Estimated by a model fitted to DFT

Calculations on the potassium interstitial neighboring the lithium interstitial (Kᵢ–Liᵢ) in baddeleyite-type HfO₂ with surrogate HSE06 yield an association energy (positive means attraction) for Kᵢ⁺¹ + Liᵢ⁻¹ -> (Kᵢ–Liᵢ)⁰ of 0.62 eV. Calculations on Co on Si's site next to Mg on Si's site in 4H-SiC (P63mc) with ML-HSE06 yield an association energy (positive means attraction) for Co_Si⁺¹ + Mg_Si⁰ -> (Co_Si–Mg_Si)⁺¹ of 0.63 eV.